# Surrogate-model predictions (not simulated directly)

| Formula | Symmetry | Theory | Optical absorption edge at 10 μm⁻¹ (direct transitions only) [eV] |
|---|---|---|---|
| ReAc2S5 | I4/m | ML-r2SCAN shifted to the HSE06 gap | 2.0 |
| Sr8AsP3H4 | R-3m | ML-r2SCAN+rVV10 shifted to the HSE06 gap | 2.6 |
| Sn2P5O15 | Pc | ML-r2SCAN shifted to the HSE06 gap | 2.6 |
| LiLaO2 | Pm | ML-r2SCAN shifted to the HSE06 gap | 5.8 |
| TeF5 | C2/c | ML-r2SCAN+U+rVV10 shifted to the HSE06 gap | 4.3 |
| MnZn2O4 | P4322 | ML-r2SCAN+U+rVV10 shifted to the HSE06 gap | 3.6 |
| BaMgCdSbP | Cmc21 | ML-r2SCAN+rVV10 shifted to the HSE06 gap | 2.3 |
| BiKFr2F6 | Fm-3m | ML-r2SCAN shifted to the HSE06 gap | 6.5 |
| stillwellite-type LaSiBO5 | P3121 | ML-r2SCAN shifted to the HSE06 gap | 7.9 |
| LuRbF5 | C2/c | ML-r2SCAN+U shifted to the HSE06 gap | 3.0 |
| ZnNi2Na2TeO6 | C2 | ML-r2SCAN+U shifted to the HSE06 gap | 4.3 |
| CsRb7V8I48 | R32 | ML-r2SCAN shifted to the HSE06 gap | 1.2 |
| NpCoKN3 | P-1 | ML-r2SCAN shifted to the HSE06 gap | 1.8 |
| AgLi2HI4 | P3m1 | ML-r2SCAN shifted to the HSE06 gap+SOC | 4.2 |
| MnSb3O9 | C2221 | ML-r2SCAN+U shifted to the HSE06 gap | 3.8 |
| SnLiO2 | C2/m | ML-r2SCAN shifted to the HSE06 gap | 3.7 |
| CuNa2P2O7 | C2/c | ML-r2SCAN shifted to the HSE06 gap | 4.9 |
| Ca8As5Cl | I-4 | ML-r2SCAN shifted to the HSE06 gap | 2.6 |
| BiCd4PaSb2O13 | P21/c | ML-r2SCAN shifted to the HSE06 gap | 4.4 |
| ZnBeSi2As4 | I-4 | ML-r2SCAN shifted to the HSE06 gap | 3.0 |
| AlTlO2 | Fd-3m | ML-r2SCAN shifted to the HSE06 gap | 4.1 |
| Mg5V2H34Pd12O19 | P21/c | ML-r2SCAN+rVV10 shifted to the HSE06 gap | 2.5 |
| SnTl3K3Cl8 | R-3m | ML-r2SCAN+rVV10 shifted to the HSE06 gap | 4.6 |
| TiAc2N3I | Immm | ML-r2SCAN shifted to the HSE06 gap | 2.3 |
| Al4CuEr2O10 | P21/c | ML-r2SCAN shifted to the HSE06 gap | 5.2 |
| Ba3Cu2O4Cl2 | I4/mmm | ML-r2SCAN+rVV10 shifted to the HSE06 gap | 3.2 |
| CsCuNpO4 | I4mm | ML-r2SCAN shifted to the HSE06 gap | 3.3 |
| PaCa2Na3S6 | C2/m | ML-r2SCAN+rVV10 shifted to the HSE06 gap | 3.8 |
| Y4MgCr3O12 | P-1 | ML-r2SCAN+U shifted to the HSE06 gap | 2.3 |
| NiLi6F8 | R-3 | ML-r2SCAN+U shifted to the HSE06 gap | 8.6 |
| CsLuSe2O8 | P-3 | ML-r2SCAN shifted to the HSE06 gap | 7.1 |
| Ba2TeSe | R-3m | ML-r2SCAN shifted to the HSE06 gap+SOC | 3.0 |